Estimates, from a fitted model

# ML-estimated band gap [eV]; ML-estimated Young modulus [GPa]; ML-estimated heat of formation [eV/atom]; ML-estimated total thermal conductivity [W/(m K)]
KSb3S5, 1.85, 30, -0.53, 1.0
trigonal AlSrSiF [P3m1, #156], 0.75, 90, -1.8, 3.7
Na4SnSe3.95S0.05, 2.18, 24, -1.1, 0.8
BaLi10TlFe7O17, 2.15, 140, -2.0, 4.0
In2PbO4, 2.86, 100, -1.7, 3.0
Li0.1Zn0.9Ge0.74Al1.26N3, 4.05, 270, -1.0, 13
CoBr2O6, 3.73, 39, -0.27, 2.5
orthorhombic Mg0.2Mn0.8GeN2 [Pna2_1, #33], 2.75, 190, -0.48, 9
Na7Au4.5Al0.5S6, 2.29, 31, -0.9, 0.9
Cu0.5GePb1.75S3.9Se0.1, 1.55, 48, -0.50, 0.57
SrZr(PS4)2, 2.47, 40, -1.1, 1.1
Mo4YNaO10, 1.18, 160, -2.4, 3.8
Ca0.2Mg0.8AgSb, 0.40, 64, -0.37, 1.1
Pb0.96Sr0.04Te0.6Se0.35S0.05, 0.35, 61, -0.45, 1.0
Mo0.19W0.81Se2, 1.61, 90, -0.67, 24
LiIn(BrO3)4, 4.89, 38, -0.40, 1.3